compound, method, remark, result
R3̄ NaBiO₃ (0001)/P3̄m1 BaMg₂As₂ (101̄1) junction, ML-r2SCAN+rVV10, this method failed a lab check, work of interfacial separation 1.6 J m⁻²
a-(SiO₂)₀.₇₅(Sc₂O₃)₀.₁₈₈(La₂O₃)₀.₀₆₃, ML-DFT (r2SCAN), a learned potential made the glass, energy of formation -3.2 eV atom⁻¹
"Pbam PbZrO₃ (001)/Immm RbO (011) stack, coincidence cell 2", ML-r2SCAN+rVV10 with HSE06 band edges, -, valence band offset (PbZrO₃ relative to RbO) -1.3 eV
Zr₂Cu contact to 4H-SiC (0001), ML-r2SCAN with HSE06 band edges, this method failed a lab check, Schottky barrier to the conduction band 1.2 eV